Machine-learning estimates, not calculations

compound; method; remark; result
tetragonal MoO2(100) on cubic Ir(111); surrogate r2SCAN+rVV10; -; work of interfacial separation 2.28 J m-2
Os(0001) on PbWO4(001) (scheelite structure); surrogate r2SCAN+rVV10; this method failed a lab check: a work of adhesion's change between two substrates; work of separation (WoS) 1.11 J m-2
cubic ScSe(100) on cubic Cu3Au(110); surrogate r2SCAN+rVV10; -; work of interfacial separation 1.59 J m-2
cubic Ba2MgWO6(100) on monoclinic Al2O3(100); surrogate r2SCAN+rVV10; -; work of interfacial separation 1.9 J m-2
Ce(001)/Hf-terminated SrHfO3(010) interface; surrogate r2SCAN+rVV10; this method failed a lab check: a work of adhesion's change between two substrates; work of separation (WoS) 1.75 J m-2
rhombohedral Y6WO12(01-12) on tetragonal K2PtCl4(111); surrogate r2SCAN+rVV10; -; work of interfacial separation 0.6 J m-2
antifluorite Ir2P(100) on orthorhombic Sr2Ta2O7(010); surrogate r2SCAN+rVV10; this method failed a lab check: work of separation; work of interfacial separation 0.96 J m-2
tetragonal TiH2(112) on perovskite NdRhO3(100); surrogate r2SCAN+rVV10; this method failed a lab check: work of separation; work of interfacial separation 3.55 J m-2
Fm-3m Pt(111) on R-3c GaF3(0001); surrogate r2SCAN+rVV10; this method failed a lab check: work of separation; work of interfacial separation 1.17 J m-2
A15 Nb3Te(110) on tetragonal TaAs(103); surrogate r2SCAN+rVV10; -; work of interfacial separation 3.55 J m-2
Tl(0001)/α-silicon nitride-structured Si3N4(10−10) interface; surrogate r2SCAN+rVV10; this method failed its lab check; work of separation (WoS) 1.08 J m-2
tetragonal ScVO4(101) on cubic Ag2O(110); surrogate r2SCAN+rVV10; -; work of interfacial separation 1.22 J m-2
tetragonal V3B2(201) on AlB2-type ThNi2(10-10); surrogate r2SCAN+rVV10; -; work of interfacial separation 4.79 J m-2
Pm-3n W(111) on P63/mmc Ti2InN(0001); surrogate r2SCAN+rVV10; -; work of interfacial separation 5.13 J m-2
orthorhombic Ba5Sb4(100) on cubic AlAs(100); surrogate r2SCAN+rVV10; -; work of interfacial separation 1.2 J m-2
tetragonal Zr2Si(101) on trigonal ZrS2(0001); surrogate r2SCAN+rVV10; this method failed a lab check: work of separation; work of interfacial separation 1.64 J m-2
fcc Pd(111) on MoSi2-type TaNi2(110); surrogate r2SCAN+rVV10; -; work of interfacial separation 4.86 J m-2
MoSi2-type TaNi2(112) on tetragonal Ta2Ni(211); surrogate r2SCAN+rVV10; -; work of interfacial separation 5.3 J m-2
Cd(0001)/SrMoO4(112) interface; surrogate r2SCAN+rVV10; this method failed a lab check: a work of adhesion's change between two substrates; work of separation (WoS) 0.42 J m-2
orthorhombic SrSn(001) on orthorhombic CrB(111); surrogate r2SCAN+rVV10; -; work of interfacial separation 1.78 J m-2
cubic SrPd2(111) on tetragonal YSi2(001); surrogate r2SCAN+rVV10; -; work of interfacial separation 2.37 J m-2
bcc W(100) on xenotime TbPO4(110); surrogate r2SCAN+rVV10; this method failed a lab check: work of separation; work of interfacial separation 1.76 J m-2
rhombohedral Ni3S2(10-11) on cubic SrHg(110); surrogate r2SCAN+rVV10; -; work of interfacial separation 1.63 J m-2
trigonal Ti3O(10-10) on cubic Yb(110); surrogate r2SCAN+rVV10; -; work of interfacial separation 1.92 J m-2
cubic NiAl(110) on α-V3S(110); surrogate r2SCAN+rVV10; -; work of interfacial separation 2.83 J m-2
TaN(10-11) [P-62m] on pyroxene-type BiGaO3(001); surrogate r2SCAN+rVV10; this method failed a lab check: work of separation; work of interfacial separation 1.84 J m-2
tetragonal Hf3Te2(001) on cubic BaF2(111); surrogate r2SCAN+rVV10; this method failed a lab check: work of separation; work of interfacial separation 0.29 J m-2
Pnma PtSi(100) on C2/m AlNbO4(001); surrogate r2SCAN+rVV10; this method failed a lab check: work of separation; work of interfacial separation 1.09 J m-2
hexagonal MoSe2(0001) on zircon-type CaCrO4(101); surrogate r2SCAN+rVV10; -; work of interfacial separation 0.31 J m-2
bcc Na(100) on rhombohedral KHoS2(10-14); surrogate r2SCAN+rVV10; this method failed a lab check: work of separation; work of interfacial separation 0.67 J m-2
P4/mmm TaRu(101) on I4/mcm CoSn2(110); surrogate r2SCAN+rVV10; -; work of interfacial separation 3.12 J m-2
C2/m TaTe2(20-1) on Cmcm Al2TiO5(010); surrogate r2SCAN+rVV10; this method failed a lab check: work of separation; work of interfacial separation 0.36 J m-2